Within ML-r²SCAN+rVV10, Au(001) on BaO(001) (rock salt structure) (remark: this method failed a lab check) is found to have an ideal work of separation (W_sep) of 0.9 J m⁻².

Within ML-r²SCAN, strontium palladium silicide (Sr₂Pd₃Si₅) (C2/m) is found to have a ρ(300 K) of 45 μΩ cm.

Within ML-r²SCAN and r²SCAN+rVV10, NaLiMgS2 (P3m1) is found to have a static εr of 8.

Within ML-r²SCAN+rVV10, 1L-MoTe₂ in contact with NbSe₂ is found to have an unrelaxed work of separation W_sep of 0.3 J m⁻².

Within ML-r²SCAN, Nb₃SbRu₄O₁₆ (C2/m) is found to have a plasma frequency ωp of 1.0 eV.

the interface between Tl(0001) and RuB₂(210) was studied in ML-r²SCAN+rVV10 (remark: this method failed a lab check), where its ideal work of separation (W_sep) equals 1.6 J m⁻².

Within ML-r²SCAN+rVV10 with HSE06 band edges, Fdd2 Sr3As4(110) on F-43m CdTe(110) is found to have a hole barrier from Sr₃As₄ into CdTe of 0.4 eV.

the Cmcm CrB(111)/Cmcm BaZnOS(010) interface was studied in ML-r²SCAN+rVV10 with HSE06 band edges (remark: this method failed a lab check), where its Schottky barrier Φn equals 0.9 eV.

Within ML-HSE06+SOC, the junction between In₀.₈₇₅Al₀.₁₂₅As₀.₅₆₂₅P₀.₄₃₇₅ and Al₀.₈₁₂₅Ga₀.₁₈₇₅As₀.₈₁₂₅Sb₀.₁₈₇₅ grown on In₀.₆₂₅Al₀.₃₇₅As(001) (remark: this method failed a lab check) is found to have an electron barrier from In₀.₈₇₅Al₀.₁₂₅As₀.₅₆₂₅P₀.₄₃₇₅ into Al₀.₈₁₂₅Ga₀.₁₈₇₅As₀.₈₁₂₅Sb₀.₁₈₇₅ of 0.5 eV.

Substitutional carbon on the oxygen site in MoZnTeO₆ (P2₁2₁2) was studied in ML-r²SCAN+rVV10 with HSE06 band edges (remark: further charges may be stable), where its (+/0) donor level above the valence band equals 2.6 eV.

Within ML-r²SCAN+rVV10, amorphous Si₀.₄₇Al₀.₂₁Ga₀.₁₇Ta₀.₁₅O₁.₈₈₅ (remark: a learned potential made the glass) is found to have a material density of 3.6 g/cm³.

Within ML-HSE06 on a learned potential's paths, migration of the calcium vacancy in Dy₂CaB₁₀O₁₉ (C2) (ion charge: 2, path: the easiest) is found to have a migration barrier Em of 3.0 eV.